Q: What does ML-HSE06 + spin-orbit coupling give for the Ga0.9375In0.0625N/Zn0.8125Cd0.1875O heterojunction (substrate: Al0.5Ga0.5N(10−10)) (remark: this method failed a lab check)?
A: The conduction band step from In0.0625Ga0.9375N to Cd0.1875Zn0.8125O is -0.64 eV.

Q: What does ML-HSE06 + spin-orbit coupling give for In0.1875Ga0.8125As0.125Sb0.875/AlAs0.0625Sb0.9375 on GaSb(001) (remark: this method failed a lab check)?
A: The conduction band step from In0.1875Ga0.8125As0.125Sb0.875 to AlAs0.0625Sb0.9375 is 0.67 eV.

Q: What does ML-HSE06 + spin-orbit coupling give for the Hg0.1875Zn0.8125S0.8125Te0.1875/Mg0.4375Cd0.5625S heterojunction (substrate: GaAs(001)) (remark: this method failed a lab check)?
A: The conduction band step from Hg0.1875Zn0.8125S0.8125Te0.1875 to Cd0.5625Mg0.4375S is 0.08 eV.

Q: What does ML-HSE06 + spin-orbit coupling give for the In0.375Al0.625As0.625Sb0.375/In0.9375Ga0.0625P0.9375Sb0.0625 heterojunction (substrate: In0.125Al0.875Sb(110)) (remark: this method failed a lab check)?
A: The conduction band step from In0.375Al0.625As0.625Sb0.375 to In0.9375Ga0.0625P0.9375Sb0.0625 is -0.58 eV.